Estimated by a model fitted to DFT

Q: What does ML-estimated r2SCAN+rVV10 give for a Co2Al9(101)/Cu2HgSiTe4(103) stack (remark: this method failed a lab check: work of separation)?
A: The work of interfacial separation is 1.68 J m-2.

Task: estimate the ML-estimated r2SCAN+rVV10 result for a KMnF3(111)/Sr2PdO3(001) stack.
Answer: work of interfacial separation 0.7 J m-2

Task: estimate the ML-estimated r2SCAN+rVV10 result for a Nb5Si3(110)/In6S7(001) stack (remark: this method failed a lab check: work of separation).
Answer: work of interfacial separation 2.76 J m-2

Q: What does ML-estimated r2SCAN+rVV10 give for Pm-3m Ni3Si(100) on Fd-3m LaRu2(100)?
A: The work of interfacial separation is 3.82 J m-2.

Q: What does ML-estimated r2SCAN+rVV10 give for I4/mmm TiH2(101) on I-42d ZnGeAs2(110) (remark: this method failed a lab check: work of separation)?
A: The work of interfacial separation is 1.22 J m-2.

Q: What does ML-estimated r2SCAN+rVV10 give for a Pd3Te2(010)/CuAu3(100) stack?
A: The work of interfacial separation is 2.43 J m-2.

Task: estimate the ML-estimated r2SCAN+rVV10 result for a Sc5Ge3(10-11)/NbGa3(101) stack.
Answer: work of interfacial separation 3 J m-2

Task: estimate the ML-estimated r2SCAN+rVV10 result for a Bi3Se4(0001)/CuAl2(101) stack.
Answer: work of interfacial separation 0.98 J m-2

Q: What does ML-estimated r2SCAN+rVV10 give for a Ti2GaC(0001)/Sr3SnO(100) stack?
A: The work of interfacial separation is 2.14 J m-2.

Task: estimate the ML-estimated r2SCAN+rVV10 result for Pnnm PtGe2(010) on P4/mbm YB4(110).
Answer: work of interfacial separation 2.42 J m-2

Task: estimate the ML-estimated r2SCAN+rVV10 result for a SrNbO3(100)/InGaAs2(112) [zincblende (110)] stack (remark: this method failed a lab check: work of separation).
Answer: work of interfacial separation 1.4 J m-2

Q: What does ML-estimated r2SCAN+rVV10 give for a ZrPtGe(100)/CuSbS2(001) stack (remark: this method failed a lab check: work of separation)?
A: The work of interfacial separation is 3.16 J m-2.

Q: What does ML-estimated r2SCAN+rVV10 give for a tetragonal BaTiO3(100)/LiBr(100) stack?
A: The work of interfacial separation is 0.87 J m-2.

Q: What does ML-estimated r2SCAN+rVV10 give for P63/mmc Co(0001) on P4/nmm InBi(001)?
A: The work of interfacial separation is 1.28 J m-2.

Q: What does ML-estimated r2SCAN+rVV10 give for a Li3NbO4(110)/GaAs(110) stack?
A: The work of interfacial separation is 0.54 J m-2.

Q: What does ML-estimated r2SCAN+rVV10 give for a ZrGe2(010)/TaNi3(001) stack?
A: The work of interfacial separation is 3.72 J m-2.

Q: What does ML-estimated r2SCAN+rVV10 give for a rhombohedral InSe(0001)/RbLuSe2(0001) stack?
A: The work of interfacial separation is 0.27 J m-2.

Q: What does ML-estimated r2SCAN+rVV10 give for a MoO3(100)/RbSmO2(10-14) stack?
A: The work of interfacial separation is 1.14 J m-2.

Task: estimate the ML-estimated r2SCAN+rVV10 result for a RhSi(100)/LuRh2(100) stack.
Answer: work of interfacial separation 3.39 J m-2

Q: What does ML-estimated r2SCAN+rVV10 give for Ca(001) on a ZrO2(100) (polar orthorhombic hafnia type) substrate (remark: this method failed a lab check: a work of adhesion's change between two substrates)?
A: The work of separation (WoS) is 1.51 J m-2.

Task: estimate the ML-estimated r2SCAN+rVV10 result for Fm-3m CoSi2(111) on Fd-3m ScNi2(111).
Answer: work of interfacial separation 3.97 J m-2

Q: What does ML-estimated r2SCAN+rVV10 give for a ScPt3(100)/Ni3P(110) stack?
A: The work of interfacial separation is 3.18 J m-2.

Task: estimate the ML-estimated r2SCAN+rVV10 result for a LaZn5(0001)/WB2(0001) stack.
Answer: work of interfacial separation 4.18 J m-2

Task: estimate the ML-estimated r2SCAN+rVV10 result for an Ag2SO4(011)/TmOI(001) stack.
Answer: work of interfacial separation 0.41 J m-2

Q: What does ML-estimated r2SCAN+rVV10 give for a NbSb2(10-1)/PdCu3(100) stack?
A: The work of interfacial separation is 2.09 J m-2.

Q: What does ML-estimated r2SCAN+rVV10 give for a FeNi3(100)/Cs2S3(010) stack (remark: this method failed a lab check: work of separation)?
A: The work of interfacial separation is 1.08 J m-2.

Q: What does ML-estimated r2SCAN+rVV10 give for P3121 GaPO4(0001) on Fddd RuGa2(010)?
A: The work of interfacial separation is 2.29 J m-2.

Task: estimate the ML-estimated r2SCAN+rVV10 result for La(001) on WSi-ended W5Si3(110) (W5Si3 structure) (remark: this method has passed no lab check, and failed one on pairs that react).
Answer: work of separation (WoS) 3.02 J m-2

Task: estimate the ML-estimated r2SCAN+rVV10 result for a PdAs2(111)/GeSb2Te4(0001) stack (remark: this method failed a lab check: work of separation).
Answer: work of interfacial separation 0.85 J m-2

Task: estimate the ML-estimated r2SCAN+rVV10 result for a LaInO3(001)/Cu2ZnSiTe4(110) stack.
Answer: work of interfacial separation 0.91 J m-2

Q: What does ML-estimated r2SCAN+rVV10 give for R-3m PtCoO2(0001) on I4/mmm Hf3Te2(001)?
A: The work of interfacial separation is 2.31 J m-2.

Task: estimate the ML-estimated r2SCAN+rVV10 result for a SrMoO4(112)/Cu2HgSiTe4(110) stack.
Answer: work of interfacial separation 0.37 J m-2